- ScGa₂/Cd₂SeTe(110) metal-semiconductor junction: ML-DFT (r2SCAN) interface energy E_int 0.2 J/m2
- RhSi on CdS(10-10): ML-DFT (r2SCAN) interface energy E_int 1.5 J/m2
- PtSn/6H-SiC(0001) metal-semiconductor junction: ML-DFT (r2SCAN) interface energy E_int 1.4 J/m2
- TiNi3 on Ga2AsP(001): ML-DFT (r2SCAN) interface energy E_int 1.0 J/m2
- CrP₂/F-terminated diamond(100) metal-semiconductor junction: ML-DFT (r2SCAN) interface energy E_int -2.5 J/m2
- Pb/InGaAs₂(001) metal-semiconductor junction: ML-DFT (r2SCAN) interface energy E_int 0.5 J/m2
- PdTe/AlP(110) metal-semiconductor junction: ML-DFT (r2SCAN) interface energy E_int 0.7 J/m2
- V₃Pd/Ge(111) metal-semiconductor junction: ML-DFT (r2SCAN) interface energy E_int 0.3 J/m2
- VIr/InAlP₂(110) metal-semiconductor junction: ML-DFT (r2SCAN) interface energy E_int 0.9 J/m2
- YRh/ZnS(001) metal-semiconductor junction: ML-DFT (r2SCAN) interface energy E_int -0.9 J/m2
- Zr3Cu4Si2 on InAs(001): ML-DFT (r2SCAN) interface energy E_int 0.2 J/m2
- Hf₂Pd/GaAs(100) metal-semiconductor junction: ML-DFT (r2SCAN) interface energy E_int 0.3 J/m2